crystal	symmetry	functional	result
quadruple perovskite strontium copper titanate	-	ML-HSE06 hybrid DFT	high-frequency dielectric constant 5.84
HLiO3S	P212121	ML-r2SCAN meta-GGA	high-frequency dielectric constant 2.28
AlLiMgSe3	Cc	ML-r2SCAN meta-GGA	optical dielectric constant calculated with r2SCAN 4.43
BaCaO4Si	P-3m1	ML-r2SCAN meta-GGA	optical dielectric constant calculated with r2SCAN 3.19
CuO2Rb2	Immm	ML-r2SCAN and HSE06	high-frequency dielectric constant 3.19
Be2Co9Nd2O29Rb24	P-1	ML-r2SCAN meta-GGA	high-frequency dielectric constant 3.51
Ba2Be28HgO32Zn	I4/mmm	ML-r2SCAN meta-GGA	optical dielectric constant calculated with r2SCAN 3.17
Bi8Cl8SSe6Te	Pmn21	ML-r2SCAN meta-GGA	optical dielectric constant calculated with r2SCAN 8.2
K12Na3O16RbSi4	I4/m	ML-HSE06 hybrid DFT	high-frequency dielectric constant 2.42
BiLa4O14TmV2	P2/m	ML-r2SCAN meta-GGA	high-frequency dielectric constant 4.46
Bi15F32FeO8	P1	ML-r2SCAN meta-GGA	optical dielectric constant calculated with r2SCAN 3.73
PdSeSi	Pca21	ML-r2SCAN meta-GGA	optical dielectric constant calculated with r2SCAN 23.0